Estimated by a model fitted to DFT

YbHg(100) (Pm-3m) grown on Lu2WO6(001) (P2/c)
functional: ML-r2SCAN+rVV10
remark: this method failed a lab check: work of separation
work per unit area to separate the interface into two free surfaces: 1.92 J/m2